ML-r²SCAN gives Zr2WMn in P4mm a volume-normalized absorption cross section of a small nanosphere in water (700–1350 nm) of 3.91 μm²/μm³. ML-r²SCAN gives NiGd2S4 in Imma a volume magnetization μ0M of 0.001 T. ML-r2SCAN+U predicts that cubic Sc₂NiTiO₆ in Fm3̄m, #225 has a slope of Eg versus pressure of -6 meV/GPa. ML-r²SCAN gives orthorhombic Sr₃Ga₄ in Immm, #71 a stiffness coefficient c44 of 20.8 GPa. ML-r²SCAN gives monoclinic Au₄CaSn in P2/m, #10 an A^U of 1.97. ML-r2SCAN+rVV10 predicts that hexagonal Ba₂NiSn₂ in P6₃/mmc, #194 has an A^U of 0.46. ML-r²SCAN predicts that orthorhombic Lu₂PtGe₆ in Cmce, #64 has an imaginary part of the interband dielectric function at 5 eV of 9.8. ML-r²SCAN gives Tm2Zn10NiPtAu2 in C2 a DOS at the Fermi level of 0.390 per eV per atom. ML-r²SCAN predicts that Cu4Pt3Zn2 in C2/m has a lowest plasma frequency ωp of 5.45 eV. ML-r²SCAN gives tetragonal CaMnCrAg₄P₄ in P4̄m2, #115 a shear-wave speed cs of 2.17 km s⁻¹. ML-r²SCAN gives hexagonal W₃MoC₄ in P6̄m2, #187 an E of 593 GPa. ML-r2SCAN with HSE06 band edges gives Ti3SiC2 on ZnO(0001) (remark: this method failed a lab check) a p-type Schottky barrier of 3.06 eV.